monoclinic NaLiCu2O4 (No. 8) by ML-r2SCAN0 → ε_∞ 4.64
triclinic TaV2AsO10 (No. 2) by ML-HSE06, on the structure from r2SCAN+U → ε_∞ 4.32
Sr3ZnCoO6 (C2/c) by ML-hybrid DFT (HSE06) → ε_∞ 4.41
rhombohedral Cs3Rb9Mn4O12 (No. 166) by ML-hybrid DFT (HSE06) → ε_∞ 3.13
monoclinic YTaO4 (No. 15) by ML-hybrid DFT (HSE06) → ε_∞ 4.08
orthorhombic YScZrO5 (No. 36) by ML-DFT (r2SCAN) → clamped-ion permittivity ε_∞ computed with the r2SCAN functional 3.90
monoclinic Be2B2O5 (No. 4) by ML-DFT (r2SCAN) → clamped-ion permittivity ε_∞ computed with the r2SCAN functional 2.91
Dy2Si2O7 (Fd-3m) by ML-DFT (r2SCAN) → ε_∞ 3.86
Ga6SbIO14F2 (P1) by ML-DFT (r2SCAN) → ε_∞ 4.07
orthorhombic VO2Cl (No. 46) by ML-DFT (r2SCAN) → ε_∞ 5.06
monoclinic Ca5Ge2SnBr16 (No. 8) by ML-HSEsol → ε_∞ 3.65
tetragonal LaYSe2F2 (No. 99) by ML-hybrid DFT (HSE06) → ε_∞ 5.74